Machine-learning estimates, not calculations

estimated r2SCAN+rVV10 predicts that Pm3̄m TbMg(110) with a P4₂/mnm RuO₂(110) overlayer has a work of separation W_sep of 5.5 J m⁻². estimated r2SCAN+rVV10 gives P3̄m1 Mg₃Sb₂(101̄1) with a Pnma BiF₃(101) overlayer a work of separation W_sep of 1 J m⁻². estimated r2SCAN+rVV10 gives Pnma Co₂Si(001) with a Pm3̄m RuAl(110) overlayer a work of separation W_sep of 3.9 J m⁻². estimated r2SCAN+rVV10 gives a Sr(001) coating on Ta-terminated TaN(101̄2) (tungsten carbide type) (remark: this method has passed no lab check, and failed one on pairs that react) a work of separation W_sep of 1.7 J m⁻². estimated r2SCAN+rVV10 gives Fm3̄m Cu(100) with a Fddd TiGe₂(010) overlayer a work of separation W_sep of 2.5 J m⁻². estimated r2SCAN+rVV10 predicts that Pm3̄m BaNbO₃(100) with a P6₃/mmc AlTi₄N₃(0001) overlayer has a work of separation W_sep of 2.8 J m⁻². estimated r2SCAN+rVV10 gives Pm3̄m TiRu(110) with a P6̄m2 MoP(101̄1) overlayer a work of separation W_sep of 4.4 J m⁻². estimated r2SCAN+rVV10 predicts that F-43m AlAs(110) on P-3m1 MgO2H2(0001) has a work of separation W_sep of 0.3 J m⁻². estimated r2SCAN+rVV10 gives P2₁/m Ta₂Se₃(101̄) with a Pm3̄m HoRh(110) overlayer a work of separation W_sep of 1.8 J m⁻². estimated r2SCAN+rVV10 gives P6/mmm YGa₂(101̄1) with a Fm3̄m Co₂MnSi(110) overlayer a work of separation W_sep of 2.8 J m⁻². estimated r2SCAN+rVV10 predicts that P2₁3 RhSi(100) with a P4/mmm MnIr(101) overlayer has a work of separation W_sep of 3.6 J m⁻². estimated r2SCAN+rVV10 predicts that a Ta(110) coating on Ta-terminated TaN(0001) (tungsten carbide type) (remark: this method has passed no lab check, and failed one on pairs that react) has a work of separation W_sep of 5.6 J m⁻².